Learned estimates of DFT results for possibly hypothetical materials

The (111) surface of Cu2BeSnS4 in Amm2, orthorhombic (from the bulk band edges) was studied in ML-r2SCAN, where its ionization potential equals 5.3 eV.
Within ML-r2SCAN, the (110) surface of terbium titanate in Fd-3m, cubic is found to have a surface energy of 1.2 J/m².